ML-HSE06 + SOC gives In0.0625Al0.125Ga0.8125N/Al0.3125Ga0.6875N on GaN(0001) (remark: this method failed a lab check) a ΔEv (In0.0625Al0.125Ga0.8125N relative to Al0.3125Ga0.6875N) of 0.21 eV.

ML-HSE06 + SOC gives the interface of In0.25Ga0.75As0.75Sb0.25 with HgxMg1−xS (x = 0.625) on a (001) Zn0.625Cd0.375Se substrate (remark: this method failed a lab check) a ΔEv (In0.25Ga0.75As0.75Sb0.25 relative to Hg0.625Mg0.375S) of 1.38 eV.

ML-HSE06 + SOC gives ZnSe0.625Te0.375/GaAs on InP(001) (remark: this method failed a lab check) a ΔEv (ZnSe0.625Te0.375 relative to GaAs) of -0.56 eV.

ML-HSE06 + SOC gives the interface of In0.25Ga0.75As0.1875Sb0.8125 with InAs1−xPx (x = 0.9375) on a (001) GaAs substrate (remark: this method failed a lab check) a ΔEv (In0.25Ga0.75As0.1875Sb0.8125 relative to InAs0.0625P0.9375) of 1.30 eV.

ML-HSE06 + SOC gives the interface of In0.1875Al0.8125As0.5625P0.4375 with In0.5625Ga0.4375As0.0625P0.9375 on a (001) GaAs substrate (remark: this method failed a lab check) a ΔEv (In0.1875Al0.8125As0.5625P0.4375 relative to In0.5625Ga0.4375As0.0625P0.9375) of -0.21 eV.

ML-HSE06 + SOC predicts that the interface of AlAs1−xPx (x = 0.25) with In0.3125Al0.5625Ga0.125P on a (001) GaAs substrate (remark: this method failed a lab check) has a ΔEv (AlAs0.75P0.25 relative to In0.3125Al0.5625Ga0.125P) of 0.10 eV.

ML-HSE06 + SOC gives the interface of InxGa1−xAs (x = 0.75) with In0.1875Al0.75Ga0.0625As0.25Sb0.75 on a (001) InAs substrate (remark: this method failed a lab check) a ΔEv (In0.75Ga0.25As relative to In0.1875Al0.75Ga0.0625As0.25Sb0.75) of -0.13 eV.

ML-HSE06 + SOC gives the interface of In0.1875Ga0.8125As0.375P0.625 with ZnSe on a (001) GaAs substrate (remark: this method failed a lab check) a ΔEv (In0.1875Ga0.8125As0.375P0.625 relative to ZnSe) of 0.66 eV.

ML-HSE06 + SOC predicts that the interface of InxGa1−xAs (x = 0.375) with GaAs on a (001) In0.25Al0.75As substrate (remark: this method failed a lab check) has a ΔEv (In0.375Ga0.625As relative to GaAs) of -0.03 eV.

ML-HSE06 + SOC gives the interface of GaSb with In0.4375Al0.5625As0.75P0.25 on a (001) InP substrate (remark: this method failed a lab check) a ΔEv (GaSb relative to In0.4375Al0.5625As0.75P0.25) of 1.20 eV.

ML-HSE06 + SOC gives the interface of Al0.75Ga0.25As0.0625Sb0.9375 with AlAs1−xSbx (x = 0.6875) on a (001) In0.625Ga0.375Sb substrate (remark: this method failed a lab check) a ΔEv (Al0.75Ga0.25As0.0625Sb0.9375 relative to AlAs0.3125Sb0.6875) of 0.11 eV.

ML-HSE06 + SOC gives In0.5Ga0.5As0.9375Sb0.0625/AlAs on GaAs(001) (remark: this method failed a lab check) a ΔEv (In0.5Ga0.5As0.9375Sb0.0625 relative to AlAs) of 0.87 eV.

ML-HSE06 + SOC gives the interface of InxAl1−xP (x = 0.875) with ZnTe on a (001) CdSe0.875Te0.125 substrate (remark: this method failed a lab check) a ΔEv (In0.875Al0.125P relative to ZnTe) of -0.21 eV.

ML-HSE06 + SOC gives the interface of ZnxCd1−xSe (x = 0.25) with In0.125Al0.75Ga0.125As0.875Sb0.125 on a (001) InP substrate (remark: this method failed a lab check) a ΔEv (Zn0.25Cd0.75Se relative to In0.125Al0.75Ga0.125As0.875Sb0.125) of -0.69 eV.

ML-HSE06 + SOC gives the interface of Hg0.3125Zn0.6875S0.3125Se0.6875 with Al0.8125Ga0.1875P0.875Sb0.125 on a (001) GaAs substrate (remark: this method failed a lab check) a ΔEv (Hg0.3125Zn0.6875S0.3125Se0.6875 relative to Al0.8125Ga0.1875P0.875Sb0.125) of -0.33 eV.

ML-HSE06 + SOC gives the interface of ZnTe with Al0.75Ga0.25As0.4375Sb0.5625 on a (001) InP substrate (remark: this method failed a lab check) a ΔEv (ZnTe relative to Al0.75Ga0.25As0.4375Sb0.5625) of -0.10 eV.

ML-HSE06 + SOC gives the interface of Al0.875Ga0.125As0.1875P0.8125 with Al0.125Ga0.875As0.5P0.5 on a (001) GaP substrate (remark: this method failed a lab check) a ΔEv (Al0.875Ga0.125As0.1875P0.8125 relative to Al0.125Ga0.875As0.5P0.5) of -0.67 eV.

ML-HSE06 + SOC predicts that Si0.8125Ge0.1875/ZnS0.6875Te0.3125 on Ge0.9Sn0.1(001) (remark: this method failed a lab check) has a ΔEv (Si0.8125Ge0.1875 relative to ZnS0.6875Te0.3125) of 0.54 eV.

ML-HSE06 + SOC predicts that the interface of AlxGa1−xSb (x = 0.75) with In0.75Al0.25As0.8125Sb0.1875 on a (001) InAs substrate (remark: this method failed a lab check) has a ΔEv (Al0.75Ga0.25Sb relative to In0.75Al0.25As0.8125Sb0.1875) of 0.26 eV.

ML-HSE06 + SOC gives the interface of GaAs with In0.0625Al0.1875Ga0.75P on a (001) GaAs substrate (remark: this method failed a lab check) a ΔEv (GaAs relative to In0.0625Al0.1875Ga0.75P) of 0.42 eV.

ML-HSE06 + SOC predicts that the interface of AlP with AlAs1−xPx (x = 0.4375) on a (110) GaAs substrate (remark: this method failed a lab check) has a ΔEv (AlP relative to AlAs0.5625P0.4375) of -0.21 eV.

ML-HSE06 + SOC gives the interface of InxGa1−xAs (x = 0.5625) with In0.3125Al0.6875As0.125P0.875 on a (110) In0.3Ga0.7As substrate (remark: this method failed a lab check) a ΔEv (In0.5625Ga0.4375As relative to In0.3125Al0.6875As0.125P0.875) of 0.74 eV.

ML-HSE06 + SOC gives the interface of ZnxCd1−xTe (x = 0.625) with ZnxCd1−xTe (x = 0.75) on a (001) Zn0.125Mg0.875Se substrate (remark: this method failed a lab check) a ΔEv (Zn0.625Cd0.375Te relative to Zn0.75Cd0.25Te) of 0.04 eV.

ML-HSE06 + SOC gives the interface of CdSe with Zn0.1875Cd0.8125S0.6875Se0.3125 on a (001) ZnTe substrate (remark: this method failed a lab check) a ΔEv (CdSe relative to Zn0.1875Cd0.8125S0.6875Se0.3125) of 0.18 eV.